Task: estimate the ML-r²SCAN and r²SCAN+rVV10 result for Fr2 O3 Te1 (space group P321).
Answer: static dielectric constant κ 7.7

Q: What does ML-r²SCAN give for Hf2NiGa3 (space group Pmm2)?
A: The bulk elastic modulus is 141 GPa.

Q: What does ML-r²SCAN give for crystalline Mo3Zr on a-ZrO2, with 7 O/nm² at the interface (remark: a learned potential made the glass)?
A: The work of separation W_sep without relaxation is 3.25 J m-2.

Task: estimate the ML-r²SCAN+rVV10 result for ScF2I (space group R-3m).
Answer: CBM effective mass 3.2 m0